Surrogate-model predictions for possibly hypothetical materials (not calculations):

CsDySiS4 [#19]
functional: ML-r²SCAN, quasi-harmonic to first order
mean linear thermal expansion at 300 K by r2SCAN: 18.0 10⁻⁶/K

Rb5Gd2Sc3O10 [P3m1]
functional: ML-HSE06
estimated band gap: 4.45 eV

CuVTe2 [#164], (20-21) surface plane
functional: ML-r²SCAN+rVV10
work function: 4.86 eV

Pd9Ge [P-1]
functional: ML-r2SCAN
estimated band gap: 0.00 eV

SiO2/HfO2 (amorphous, oxide dipole layer with Al/V = 50/50)
functional: ML-r2SCAN
remark: a learned potential made the glass; this method failed a lab check; the HfO2 is largely crystalline
threshold shift: 0.029 V

a-Be0.6Y0.4O1.03N0.11/4H-SiC interface
functional: ML-r²SCAN with hybrid band edges
remark: a learned potential made the glass; this method failed a lab check
electron barrier: 0.85 eV

alpha-chromium, isolated Mg impurity
functional: ML-r2SCAN
heat of solution from its element: 1.29 eV

Ru (0001)/CuAlO2 (01−12) interface
functional: ML-r²SCAN+rVV10 with HSE06 band edges
electron barrier: 1.85 eV

Sr2TaN3 [#15], substitutional W impurity at the Ta site
functional: ML-r²SCAN with HSE06 band edges
remark: further charges may be stable
transition level above valence band (0/-1): 3.12 eV

Li4CoFeS4 [#156]
functional: ML-r2SCAN
shear modulus: 21.9 GPa

YAg3PdO4 [#146]
functional: ML-r²SCAN+rVV10
estimated band gap: 0.64 eV

Ca2MgPt4Zn3 [#115]
functional: ML-r2SCAN
estimated band gap: 0.00 eV

a-Ga0.6In0.4O1.5/4H-SiC interface
functional: ML-r²SCAN with hybrid band edges
remark: a learned potential made the glass; this method failed a lab check
electron barrier: -1.85 eV

MgInSbTe [#160]
functional: ML-r2SCAN
electronic permittivity by r2SCAN: 8.8

amorphous Si65Mg22Al13 oxide
functional: ML-r²SCAN with HSE06's shift
remark: a learned potential made the glass; this method failed a lab check
estimated Tauc gap: 6.39 eV

ZnSr2 [Fm-3m], (111) surface
functional: ML-r2SCAN
work function: 2.51 eV

film of Lu3Zr on a-HfSiO4
functional: ML-r2SCAN
remark: a learned potential made the glass
unrelaxed work of separation: 3.39 J/m²

NaMgIr4 [F-43m], (110) surface
functional: ML-r2SCAN
work function: 4.26 eV

Ba3Sr3RhGa2 [P-62m], (11-20) surface
functional: ML-r2SCAN
work function: 2.21 eV

Pa-3 MgSe2(110) on F-43m CdSe(110)
functional: ML-r²SCAN+rVV10
remark: this method failed a lab check
work of separation: 0.68 J/m²

1T-PtTe2 (0001)/rhombohedral NaHF2 (01-12) contact
functional: ML-r²SCAN+rVV10 with HSE06 band edges
remark: this method failed a lab check
electron barrier: 4.05 eV

rhodium (Rh) [#225], isolated Mo impurity
functional: ML-r2SCAN
heat of solution from its element: -1.04 eV

crystalline Hf3TaC4 on amorphous HfO2
functional: ML-r2SCAN
remark: a learned potential made the glass; this method failed a lab check
effective work function: 4.08 eV

NdGa11Ni2Ir6 [#73]
functional: ML-r2SCAN
remark: 4f levels left out
estimated band gap: 0.00 eV